Estimated by a model fitted to DFT

At the ML-r²SCAN+rVV10 level, a film of tetragonal NbAs(001) on tetragonal TiGa₃(112) shows a work of separation of 3.78 J/m².
According to ML-r²SCAN+rVV10, a film of cubic PbTe(111) on trigonal La₂O₂S(0001) has a work of separation of 0.32 J/m².
At the ML-r²SCAN+rVV10 level, P6/mmm YB2(11-20) on F-43m Li2AgSb(110) (remark: this method failed a lab check: work of separation) shows a work of separation of 1.63 J/m².
At the ML-r²SCAN+rVV10 level, a film of hexagonal VB₂(101̄2) on tetragonal Ca₄Sb₂O(001) (remark: this method failed a lab check: work of separation) shows a work of separation of 1.5 J/m².
At the ML-r²SCAN+rVV10 level, P-6m2 MoC(11-20) on Pm-3n Nb3Pt(110) shows a work of separation of 4.74 J/m².
According to ML-r²SCAN+rVV10, a film of cubic Nb(110) on cubic TiN(100) has a work of separation of 2.74 J/m².
According to ML-r²SCAN+rVV10, a film of cubic Au(110) on cubic NaF(100) (remark: this method failed a lab check: work of separation) has a work of separation of 0.44 J/m².
At the ML-r²SCAN+rVV10 level, a film of orthorhombic RuB₂(110) on orthorhombic HfGe₂(010) shows a work of separation of 3.21 J/m².
According to ML-r²SCAN+rVV10, Pnma MoGe2(001) on C2/m TaAs2(20-1) has a work of separation of 2.31 J/m².
According to ML-r²SCAN+rVV10, Fe(110) on a WB(110) substrate (remark: this method has passed no lab check, and failed one on pairs that react) has a work of separation of 4.28 J/m².
According to ML-r²SCAN+rVV10, a film of rhombohedral Ni₃S₂(011̄2) on tetragonal In(001) has a work of separation of 2.13 J/m².
At the ML-r²SCAN+rVV10 level, a film of tetragonal Ir₃Si(101) on hexagonal Hf(101̄0) shows a work of separation of 5.56 J/m².